Surrogate-model predictions

We ran ML-hybrid DFT (HSE06) on In on Hf's site next to Li on Hf's site in monoclinic HfO2 (P21/c) and found that its binding energy (positive if they attract) (Fermi level at the host's own trapped hole's level) is 0.57 eV.

We ran ML-estimated hybrid DFT (HSE06) on Al on Y's site next to Fe on Y's site in cubic Y2O3 (Ia-3) and found that its binding energy (positive if they attract) (Al_Y(+1) + Fe_Y(+1) → Al_Y–Fe_Y(+2)) is 0.39 eV.

We ran surrogate hybrid DFT (HSE06) on a substitutional silver dopant adjacent to a substitutional nitrogen dopant (Ag_Si–N_Si) in diamond cubic silicon and found that its binding energy (positive if they attract) (Ag_Si(0) + N_Si(+1) → Ag_Si–N_Si(+1)) is 1.61 eV.

When a beryllium-for-tin substitution adjacent to a chlorine interstitial defect (Be_Sn–Clᵢ) in α-stannous oxide is calculated with estimated hybrid DFT (HSE06), the binding energy (positive if they attract) (between neutral defects) is 1.34 eV.

We ran estimated hybrid DFT (HSE06) on a titanium-for-lanthanum substitution adjacent to the oxygen vacancy (Ti_La–V_O) in hexagonal lanthanum(III) oxide and found that its binding energy (positive if they attract) (between neutral defects) is 0.22 eV.

We ran ML-hybrid DFT (HSE06) on a carbon-for-oxygen substitution adjacent to a fluorine-for-oxygen substitution (C_O–F_O) in hafnon (hafnium orthosilicate) and found that its binding energy (positive if they attract) (C_O(+4) + F_O(+1) → C_O–F_O(+5)) is -1.2 eV.

When Ga on Si's site next to H on C's site in 4H-SiC (P63mc) is calculated with ML-hybrid DFT (HSE06), the binding energy (positive if they attract) (Ga_Si(-1) + H_C(+1) → Ga_Si–H_C(0)) is 1.25 eV.

When Al on In's site next to Re on In's site in bixbyite In2O3 (Ia-3) is calculated with ML-predicted hybrid DFT (HSE06), the binding energy (positive if they attract) (Al_In(0) + Re_In(+1) → Al_In–Re_In(+1)) is 0.09 eV.